Estimated by a model fitted to DFT

Pbcn Mo2C(101) on Im-3m V(100); ML-predicted r2SCAN+rVV10; work of separation W_sep: 5.9 J/m2
Mo3B2(201)/LaMg2(100) junction; ML-predicted r2SCAN+rVV10; work of separation W_sep: 2.7 J/m2
LaPt2(111)/AlB2-type YSi2(10-10) junction; ML-predicted r2SCAN+rVV10; work of separation W_sep: 2.8 J/m2
F-43m NbFeSb(100) on P4/nmm WO3(001); ML-predicted r2SCAN+rVV10; work of separation W_sep: 1.4 J/m2
YB12(100)/ThN(100) junction; ML-predicted r2SCAN+rVV10; work of separation W_sep: 3.3 J/m2
K3OI(100)/triclinic HfZrO4(001) [baddeleyite (001)] junction; ML-predicted r2SCAN+rVV10; work of separation W_sep: 2.1 J/m2
Ir(100)/MgB9N(01-15) junction; ML-predicted r2SCAN+rVV10 (remark: this method failed a lab check: work of separation); work of separation W_sep: 4.4 J/m2
K(110)/GaSe(0001) (P63/mmc) junction; ML-predicted r2SCAN+rVV10 (remark: this method failed a lab check: work of separation); work of separation W_sep: 0.5 J/m2